Estimated by a model fitted to DFT

According to estimated HSE, substitutional Ag next to substitutional W in Si (silicon) (remark: shallow levels aren't counted) has a trap level E$_t$ − E$_v$ (2+/+) of 0.01 eV. According to ML-HSE, Ca on Hf's site next to Ca on Hf's site in monoclinic HfO2 (P21/c) (remark: shallow levels aren't counted) has a trap level E$_t$ − E$_v$ (+/0) of 0.34 eV.